Throughout this document, values are a machine-learned model's estimates of what the named functional would produce, not calculations or measurements. Some random noise has been added.

If ML-predicted HSE06 is used for a substitutional Na atom next to a single Zr interstitial in Si (remark: all defects neutral), the resulting binding energy is about 2.80 eV.
Here the interfacial dopant segregation energy for the Ru_i defect where NiSi2 meets Si(110) (remark: an idealized interface) is given by ML-predicted r2SCAN as -1.9 eV.
System: a single Cd atom replacing Ga and one Mo atom in an interstitial position side by side in Ga2O3 (remark: all defects neutral); functional: ML-predicted HSE06; defect-defect binding energy: 4.4 eV.
If ML-predicted r2SCAN is used for LaC2 (relaxed from COD 4124622) on Si(001) with interstitial N at the interface (remark: an idealized interface), the resulting interfacial segregation energy is -3.4 eV.
Density functional theory with ML-predicted r2SCAN puts the relaxed adhesion energy (work per area to split the interface, minimized over which surface keeps the impurity) for Bi(0001) deposited over C at an areal density of 4.6 nm^-2 on MoSi2(101) (molybdenum disilicide structure) (remark: not checked against measurements) at 0.7 J/m².
Within the ML-predicted r2SCAN approximation, the segregation energy (dopant energy at the best interface site minus that inside the semiconductor) for a single Mn interstitial where IrGe (MnP type) meets Si(111) (remark: an idealized interface) takes the value -1.5 eV.
Q: What is the ML-predicted HSE06 binding energy (drop in energy from two distant neutral defects to one neutral pair) for one Sc atom in place of a host Hf atom directly beside an interstitial O atom in hafnon, HfSiO4? A: about 1.1 eV.
The ML-predicted HSE06 result for the pair stabilization energy (energy saved by combining two neutral defects into a neutral complex) of Fe at an interstitial site paired with one F atom in place of a host O atom at nearest-neighbour distance in cuprite Cu2O is about 1.8 eV.
The ML-predicted HSE06 functional places the pair dissociation energy (energy needed to split the neutral pair into isolated neutral defects) for cuprite Cu2O with Br on the O sublattice sitting right next to Re on the Cu sublattice at 0.7 eV.
In ML-predicted HSE06, the defect-pair binding energy associated with a pair of adjacent defects in TiO2 (I41/amd) comprising substitutional Ag on the Ti site and the Zn-on-Ti substitution (remark: all defects neutral) is -0.17 eV.
The table lists the ML-predicted HSE06 neutral-state binding energy for rutile SnO2 with a single Hf atom replacing Sn sitting right next to the Sc_i defect as about 0.8 eV.
The ML-predicted HSE06 total binding energy (energy released on assembling the neutral cluster from isolated neutral defects) for a vacant site bordered by three Zn and one Be in substitutional positions in silicon is 6.42 eV.
The binding energy (neutral pair relative to its separate neutral parts, positive if bound) that ML-predicted HSE06 assigns to a complex of an interstitial Ti atom and Li on the C sublattice at nearest-neighbour separation in C is 10.5 eV.
ML-predicted r2SCAN dopant segregation energy (best interface site relative to the semiconductor interior, negative if the interface is preferred) for an interface between Pt2Sn3 and Si(111) containing an extra Ru atom between lattice sites (remark: an idealized interface): about -1.28 eV.
If you need the relaxed work of separation for the Co(0001)/wurtzite-type AlN(10-10) junction incorporating P at 1/2 monolayer coverage (remark: this method failed its lab check), ML-predicted r2SCAN+rVV10 gives 1.3 J/m².
Next is an extra Ru atom between lattice sites at the amorphous Zr0.6Tm0.4O1.54N0.17/Si(001) interface (remark: an idealized interface; a learned potential made the glass), where ML-predicted r2SCAN puts the segregation energy (final minus initial energy as the dopant leaves the semiconductor interior for the best interface site) at -1.12 eV.
For the Ni interstitial held at a monovacancy with three B substituted in its first shell in silicon (remark: all defects neutral), the incremental interstitial binding energy at the ML-predicted HSE06 level of theory is 2.1 eV.
